# Properties predicted by machine learning for real and hypothetical materials (not calculations)

Crystal, Space group, System, Theory, Remark, Result
La₄CSb₂(1 0 1) surface, I4/mmm, -, ML-r²SCAN, -, vacuum work function 2.4 eV
HfSe, Fm3̄m, "vacancy-mediated Se self-diffusion, path: the easiest", ML-r²SCAN on a learned potential's paths, -, diffusion barrier 1.1 eV
SrAl₂S₄(0 2 3) surface, Cccm, -, ML-r²SCAN, -, E_surf 0.4 J m⁻²
"In₀.₃₇₅Ga₀.₆₂₅As₀.₂₅Sb₀.₇₅/HgₓCd₁₋ₓSe (x = 0.1875), coherently strained to (110)-oriented Al₀.₃₇₅Ga₀.₆₂₅Sb", -, -, ML-HSE06 + spin-orbit coupling, this method failed a lab check, conduction band step from In₀.₃₇₅Ga₀.₆₂₅As₀.₂₅Sb₀.₇₅ to Hg₀.₁₈₇₅Cd₀.₈₁₂₅Se -0.4 eV
melt-quenched amorphous Si₀.₇₈Ti₀.₂₂O₂, -, -, ML-r²SCAN, a learned potential made the glass, form. energy -2.9 eV/atom
Cu₂RhZn, Cmcm, -, ML-r²SCAN, -, shear elastic modulus 56 GPa
Li₂Al₂CrO₅, C2/m, -, ML-r²SCAN, -, αV/3 at room temperature 12 ×10⁻⁶ K⁻¹
melt-quenched amorphous Al₀.₄₇As₀.₃₄Sb₀.₁₉, -, -, ML-r²SCAN with HSE06's shift, a learned potential made the glass; this method failed a lab check, estimated Tauc gap 1.4 eV
In₄SbO₃(1 0 0) surface, I4/mmm, -, an ML model of the study of adsorption in HSE06+D4 (starting from r²SCAN+rVV10's structures), -, energy of adsorption of hydrogen from D4-corrected HSE06 -0.2 eV
TiZn on amorphous SiO2, -, -, ML-r²SCAN, a learned potential made the glass, unrelaxed work of separation 1.1 J m⁻²
Re₄BP₂Ru₂, I4/mmm, -, ML-r²SCAN, -, Drude plasma frequency 4.6 eV
"InₓGa₁₋ₓP (x = 0.3125)/AlₓGa₁₋ₓAs (x = 0.4375), coherently strained to (110)-oriented InP", -, -, ML-HSE06 + spin-orbit coupling, this method failed a lab check, valence band step from Al₀.₄₃₇₅Ga₀.₅₆₂₅As to In₀.₃₁₂₅Ga₀.₆₈₇₅P -0.1 eV
FeNiAu(0 1 5) surface, Imm2, -, ML-r²SCAN, -, E_surf 1.6 J m⁻²
"BaₓCa₁₋ₓTiO₃ (x = 0.5)/La₀.₅Y₀.₅Al₀.₇₅Sc₀.₂₅O₃, coherently strained to (001)-oriented LaGaO₃", -, -, an ML model of a dielectric-dependent hybrid + spin-orbit coupling, this method failed a lab check, valence band step from La₀.₅Y₀.₅Al₀.₇₅Sc₀.₂₅O₃ to Ba₀.₅Ca₀.₅TiO₃ 0.3 eV
amorphous As9Ge3Se70S18, -, -, an ML model of a learned potential, -, density ρ 3.7 g cm⁻³
HfGe deposited on ZnO (101̄0), -, -, ML-r²SCAN with HSE06 band edges, this method failed a lab check, n-SBH -0.3 eV